Neural-network predictions for possibly hypothetical materials (not calculations).

Within ML-DFT-r2SCAN, tetragonal Hf₁₁Ge₂Ir₃W in P4mm is found to have a predicted bandgap energy of 0.00 eV.
Within ML-DFT-r2SCAN, cubic ordered Hf₀.₅Zr₀.₅Ir₃ in Fm3̄m is found to have a bulk modulus of 297 GPa.